Calculated results with some random noise added

Calculations on In migration by the interstitial mechanism in Al2O3 (space group R-3c) (corundum, charge +3) with approximate DFT-HSE06 yield a 3D migration barrier of 3.16 eV.